Approximate values from a learned model for possibly hypothetical materials (not simulated directly)

Calculations on Sc2RhPd (P4/mmm, #123) with ML-r2SCAN meta-GGA yield a max. plasma freq. of 6.2 eV. Calculations on Pd3AuBi (P21/m, #11) with ML-r2SCAN meta-GGA yield a product of resistivity and electron mean free path along the most favourable axis of 12 ×10⁻¹⁶ Ω m². Calculations on Ti2Cr3Fe (R-3m, #166) with ML-r2SCAN meta-GGA yield a max. plasma freq. of 3.9 eV. With ML-r2SCAN meta-GGA, we obtain for CuGaTeS (Cc, #9) a frequency of the uppermost LO branch as q → 0 of 347 cm-1. Calculations on Ba2CaZrS5 (Cmc21, #36) with ML-r2SCAN+rVV10 yield a transverse acoustic velocity of 2.6 km/s. With ML-r2SCAN meta-GGA, we obtain for Ba2Ni4GaSn3 (P-4m2, #115) a formation energy E_f calculated with spin–orbit coupling (SOC) of -0.3 eV per atom. With ML-r2SCAN meta-GGA, we obtain for HfAs (P63/mmc, #194) a Re(ε) at 633 nm of -2. With ML-r2SCAN+rVV10, we obtain for a Rb2S3(100)/PtAs2(100) junction an interfacial dipole energy of -1.0 eV. Calculations on LaYTe2F2 (P4mm, #99) with ML-r2SCAN meta-GGA yield a maximum longitudinal g coefficient of 29 mV m/N. Calculations on Ca6LaRh(BO3)6 (R-3, #148) with ML-r2SCAN meta-GGA yield a c-axis hole mass mh,c of 9 m₀. With ML-r2SCAN meta-GGA, we obtain for La2Ta4Al (I4/mmm) a reflectance dip wavelength of 493 nm. Calculations on Cu2TiGa (Fm-3m, #225) with ML-r2SCAN meta-GGA yield a magnetisation μ0M of 0.03 T. With ML-r2SCAN meta-GGA, we obtain for TmLi2In (I-4m2) an interband contribution to ε2 at 1.25 eV of 32. With ML-r2SCAN+U, of the electrons alone, at long wavelengths, we obtain for Li5Cu3Ti4O12 (C2/m) a double refraction of 0.26. With ML-r2SCAN meta-GGA, we obtain for Sr2Ca4Y9Ru6 (Cmmm, #65) a C11 of 77 GPa. Calculations on LaZnGa4 (Cmcm, #63) with ML-r2SCAN meta-GGA yield a ρλ product along the least favorable axis of 19 ×10⁻¹⁶ Ω m².